Surrogate-model predictions for materials that may not exist

Calculations on amorphous Ta87Sr13 oxide with ML-r2SCAN+rVV10 (remark: a learned potential made the glass) yield an E_form of -3.09 eV atom⁻¹.
With ML-r2SCAN+rVV10, we obtain for glassy Ga₂₅.₃In₈.₆Si₅.₁O₆₁ (remark: a learned potential made the glass) an E_form of -2.09 eV atom⁻¹.
With ML-r2SCAN meta-GGA, we obtain for melt-quenched amorphous zirconium-tungsten-boron (87 at.% Zr, 3 at.% W and 10 at.% B) (remark: a learned potential made the glass) an E_form of 0.04 eV atom⁻¹.
Calculations on glassy Si₂₇.₂Ca₁₁Y₂.₄O₃₉.₈N₁₉.₆ with ML-r2SCAN+rVV10 (remark: a learned potential made the glass) yield an E_form of -2.51 eV atom⁻¹.
With ML-r2SCAN+rVV10, we obtain for glassy aluminum-silicon-hydrogen (25 at.% Al, 42 at.% Si and 33 at.% H, 2.543 g/cc) (remark: a learned potential made the glass) an E_form of 0.13 eV atom⁻¹.
Calculations on melt-quenched amorphous Mo₇Ni₃ (1.993 g/cc) with ML-r2SCAN+rVV10 (remark: a learned potential made the glass) yield an E_form of 0.35 eV atom⁻¹.
Calculations on glassy Hf₂₀.₂Si₁₆.₅O₄₃N₂₀.₃ with ML-r2SCAN+rVV10 (remark: a learned potential made the glass) yield an E_form of -2.69 eV atom⁻¹.
With ML-r2SCAN+rVV10, we obtain for glassy zirconium-arsenic-antimony-tellurium (4 at.% Zr, 6 at.% As, 27 at.% Sb and 63 at.% Te) (remark: a learned potential made the glass) an E_form of -0.03 eV atom⁻¹.
With ML-r2SCAN+rVV10, we obtain for glassy boron-carbon (33 at.% B and 67 at.% C, 2.504 g/cc) (remark: a learned potential made the glass) an E_form of 0.47 eV atom⁻¹.
Calculations on glassy Sn₂₂.₇Zr₈.₁In₃O₆₆.₂ with ML-r2SCAN+rVV10 (remark: a learned potential made the glass) yield an E_form of -2.20 eV atom⁻¹.
Calculations on glassy Ga₃₀La₈.₁Zn₂.₄O₅₉.₅ with ML-r2SCAN+rVV10 (remark: a learned potential made the glass) yield an E_form of -2.36 eV atom⁻¹.
With ML-r2SCAN+rVV10, we obtain for glassy Y₄₀.₇Al₂.₁O₄₂.₉N₁₄.₃ (remark: a learned potential made the glass) an E_form of -3.18 eV atom⁻¹.